Surrogate-model predictions

* P-43m Cu3TaSe4(100) on Cmc21 Rb2Se3(010): estimated r2SCAN+rVV10 work of separation 0.75 J/m²
* Fm-3m K2Te(110) on I-42d MgGeAs2(110): estimated r2SCAN+rVV10 work of separation 0.49 J/m²